Estimates, from a fitted model

Columns: ML-estimated atomic volume [Å³]; ML-estimated Debye temperature [K]
Ho2Ni2GaSb: 18.94 280
ScCaH3SO7: 10.52 480
Al2H6C3V3O9: 9.96 560
LuSi (Pm-3m, cubic): 19.82 350
Ge3F9N (P-1): 14.30 260
HgH9Ti4SBr2: 12.16 300
Ba2TbRuO6: 14.68 410
KCrI3: 36.8 130